Predictions of a model fitted to DFT for materials that may not exist:

With ML-r2SCAN+U, we obtain for BaNb2Al2In2O12 [P3m1] (remark: without LO-TO splitting) a highest optical phonon frequency at Γ of 859 1/cm.

Calculations on InAs0.5625P0.4375/In0.5625Al0.4375P on Al0.5Ga0.5As(001) with ML-HSE06 + SOC (remark: this method failed a lab check) yield a valence-band edge of the first layer above that of the second layer of 0.79 eV.